Every entry in this file is a machine-learned estimate of what the listed functional would return, not a calculated or measured result. Some random noise has been added.

The value we adopt for the ML-DFT-HSE06 total association energy (energy released when the vacancy and all dopants come together, all species neutral) of the dopant-decorated vacancy SeSnV in diamond cubic Si (Fd-3m) is 3.78 eV.
[ML-DFT-HSE06] The attachment energy (one extra neutral interstitial joining a neutral cluster, positive if bound) for a single S interstitial added to a vacant site bordered by three Sb in substitutional positions in diamond cubic Si (Fd-3m) is about 1.9 eV.
The ML-DFT-HSE06 data give the association energy (> 0 is attractive) for neutral pair from neutral constituents for a substitutional Se impurity at the Si site neighboring a substitutional B impurity at the Si site in zinc-blende SiGe (ordered alloy structure) as about 1.27 eV.
We report the ML-DFT-HSE06 binding energy Eb for neutral defects (energy released on pairing) for the W_Ge-Na_i associate in diamond-cubic Ge (Fd-3m, No. 227) as 1.2 eV.
Using ML-DFT-HSE06, we find that the binding energy of the added interstitial for diamond-cubic Ge containing one Cu atom in an interstitial position attached to a single Be2V defect (remark: all defects neutral) is 2.6 eV.
The ML-DFT-HSE06 result for the interstitial detachment energy (cost of moving the added interstitial far from the cluster, all species neutral) of an interstitial Mo atom attached to a monovacancy with one P substituted in its first shell in germanium is 3.5 eV.
For a vanadium interstitial paired with an O atom occupying a Si lattice site in zinc blende Si0.5Ge0.5 (F-43m, no. 216, an ordered alloy), the ML-DFT-HSE06 binding energy (neutral defects, isolated defects minus complex) is 2.6 eV.
